# Estimates from a network trained on simulations for possibly hypothetical materials

film of Ru3Al on amorphous ZrO2 by ML-r2SCAN meta-GGA (remark: a learned potential made the glass) -> unrelaxed interfacial separation energy per unit area 2.3 J m-2
film of crystalline RuYN2 on amorphous ZrO2, with 2 interfacial O atoms per nm² by ML-r2SCAN meta-GGA (remark: a learned potential made the glass) -> unrelaxed interfacial separation energy per unit area 3.7 J m-2
film of NbV on amorphous HfO2, with 7 interfacial O atoms per nm² by ML-r2SCAN meta-GGA (remark: a learned potential made the glass) -> unrelaxed interfacial separation energy per unit area 3.0 J m-2
film of Mo3Ta on amorphous HfO2 by ML-r2SCAN meta-GGA (remark: a learned potential made the glass) -> unrelaxed interfacial separation energy per unit area 2.9 J m-2
film of crystalline Ru3Rh on amorphous Al2O3, with 4.5 interfacial O atoms per nm² by ML-r2SCAN meta-GGA (remark: a learned potential made the glass) -> unrelaxed interfacial separation energy per unit area 1.4 J m-2
film of HfPb on amorphous HfSiO4 by ML-r2SCAN meta-GGA (remark: a learned potential made the glass) -> unrelaxed interfacial separation energy per unit area 0.5 J m-2
film of crystalline Ir3W on amorphous HfO2, with 4.5 interfacial O atoms per nm² by ML-r2SCAN meta-GGA (remark: a learned potential made the glass) -> unrelaxed interfacial separation energy per unit area 2.5 J m-2
film of IrTl on amorphous ZrO2 by ML-r2SCAN meta-GGA (remark: a learned potential made the glass) -> unrelaxed interfacial separation energy per unit area 0.3 J m-2